{"compound": "BaInGaTe4", "space_group": "P4/nbm", "method": "ML-r2SCAN+rVV10", "isochoric specific heat at 298 K [J/(g K)]": 0.20}
{"compound": "orthorhombic Br1 Mn1 O2 Sr1", "space_group": "Cmcm", "method": "ML-r2SCAN+U", "vibrational free energy (1000 K) [meV/atom]": -315}
{"compound": "YAgSe2", "space_group": "I41md", "method": "ML-r2SCAN meta-GGA", "electron mass (in the ab plane) [m_e]": 0.28}
{"compound": "orthorhombic Co1 F7 Na2 Zn1", "space_group": "Imma", "method": "ML-r2SCAN meta-GGA", "distance to the next conduction band [eV]": 0.0}
{"compound": "orthorhombic Cd1 Dy1 N1 O1", "space_group": "Pca2_1", "method": "ML-r2SCAN meta-GGA", "remark": "4f levels left out", "predicted gap slope with log volume [eV]": -1.9}
{"compound": "rhombohedral Al6 In8 Sn1", "space_group": "R-3", "method": "ML-r2SCAN meta-GGA", "colour CIELAB (L*)": 94}
{"compound": "C9H4I3OSTl", "space_group": "P21/c", "method": "ML-r2SCAN with spin–orbit coupling", "conduction spin splitting coefficient α [eV Å]": 0.000}
{"compound": "Ge/In0.375Ga0.625As0.25P0.75 on GaAs(110)", "method": "ML-HSE06 with spin–orbit coupling", "predicted second layer's gap [eV]": 1.7}
{"compound": "monoclinic Ni9 Pt4 Ti11", "space_group": "C2/c", "method": "ML-r2SCAN meta-GGA", "interband ε2 (0.5 eV)": 92}
{"compound": "hexagonal B2 Fe2 Mg6 Sc10 Zn1", "space_group": "P-6m2", "method": "ML-r2SCAN meta-GGA", "mean interband ε2 from 800 to 2500 nm": 40}
{"compound": "ZnSO4", "space_group": "Cmcm", "method": "ML-r2SCAN+rVV10", "mean phonon frequency [cm-1]": 493}
{"compound": "hexagonal Au3 Ca5", "space_group": "P-62m", "method": "ML-r2SCAN meta-GGA", "interband ε2 (1.25 eV)": 28}